Estimates, from a fitted model

# ML-estimated band gap [eV]; ML-estimated point of fusion [K]; ML-estimated bulk modulus [GPa]; ML-estimated nanoindentation hardness [HV]; ML-estimated Debye temperature [kelvin]
In<sub>2</sub>Se<sub>2</sub>S: 1.9, 1138, 30.3, 175, 180
MnZn(CN<sub>2</sub>)<sub>2</sub>: 3.6, 1152, 84, 465, 390
MgGa<sub>2</sub>SeS<sub>2.94</sub>O<sub>0.06</sub>: 3.3, 1325, 46.6, 329, 290
Li4Ag3B7O14: 3.8, 1078, 81, 534, 440
AlTi<sub>2</sub>PS<sub>8</sub>: 1.8, 1032, 23.3, 240, 260
Cs2SnBr0.8Cl5.2: 4.1, 793, 10.8, 75, 130
Sr<sub>2</sub>VCoO<sub>6</sub>: 1.1, 1811, 140, 916, 450
Dy<sub>3</sub>In<sub>3</sub>Sb<sub>4</sub>P<sub>2</sub>: 0.50, 1262, 66, 352, 230
Cs<sub>2</sub>AgBi<sub>0.79</sub>Sb<sub>0.21</sub>Br<sub>6</sub>: 2.1, 816, 23.5, 75, 140
SrNaAsS4 (Ama2): 2.9, 987, 28.3, 150, 240
Zn0.3Ba0.7O: 4.0, 1685, 82, 419, 300
K<sub>2</sub>Ca<sub>3</sub>Ge<sub>2</sub>Mo<sub>3</sub>O<sub>17</sub>: 3.7, 1295, 52, 463, 360
C0.9N2.1O8: 5.2, 298, 13.1, 69, 260
K2Gd2Sb2S9: 2.0, 1067, 30.5, 162, 220
Hg<sub>7.5</sub>Sb<sub>0.1</sub>As<sub>3.9</sub>Cl<sub>6</sub>: 1.7, 589, 30.0, 79, 140
Ca<sub>4</sub>Sb<sub>2</sub>S<sub>9</sub>: 2.1, 1205, 37.4, 199, 270
Bi<sub>13</sub>Rb<sub>9</sub>Se<sub>24</sub>: 0.8, 1064, 33.2, 80, 170
Tb<sub>3</sub>YZnCdS<sub>8</sub>: 2.5, 1614, 73, 372, 270
NaGdZnTe3: 1.7, 1246, 27.4, 138, 170
Sr<sub>3</sub>CeZrNbO<sub>9</sub>: 2.3, 2371, 131, 843, 430
BaMn(AsO<sub>4</sub>)<sub>2</sub>: 2.2, 1311, 61, 526, 350
In<sub>0.92</sub>Sr<sub>0.08</sub>S (Fm-3m, no. 225): 1.6, 1133, 44.9, 216, 220
La2Co2S2O3: 1.5, 1772, 90, 502, 320
Mn<sub>2</sub>Ag<sub>3</sub>AsSe<sub>5</sub>: 1.4, 948, 42.5, 140, 170